Surrogate-model predictions for possibly hypothetical materials (not first-principles results)

SrCa2La2AlN2 in P-1
functional: ML-DFT (r2SCAN)
reflectance (650 nm): 39.5 %

InGaTe in Cmcm
functional: ML-r²SCAN+rVV10
reflectance (650 nm): 58.1 %

Y2YbP3 in P-3m1
functional: ML-DFT (r2SCAN)
reflectance (650 nm): 32.4 %

Mg3GaSn4Pd6 in Pm
functional: ML-DFT (r2SCAN)
reflectance (650 nm): 64.5 %

Rh2MgCu3Ga4 in P4/m
functional: ML-DFT (r2SCAN)
reflectance (650 nm): 56.6 %

SrIr2P in Cmcm
functional: ML-DFT (r2SCAN)
reflectance (650 nm): 47.9 %

La2NiZn3 in C2/m
functional: ML-DFT (r2SCAN)
reflectance (650 nm): 62.7 %

Mg3Pt8Zn in R3m
functional: ML-DFT (r2SCAN)
reflectance (650 nm): 61.1 %

Sr3GaP2O9 in P-3m1
functional: ML-DFT (r2SCAN)
reflectance (650 nm): 8.9 %

La2Nd4Y3Sn7 in P4mm
functional: ML-DFT (r2SCAN)
reflectance (650 nm): 49.1 %

Y3Rh4Ge4 in Immm
functional: ML-DFT (r2SCAN)
reflectance (650 nm): 53.2 %

Ba2Ca4Si12Sb2Rh3 in C2/m
functional: ML-DFT (r2SCAN)
reflectance (650 nm): 47.1 %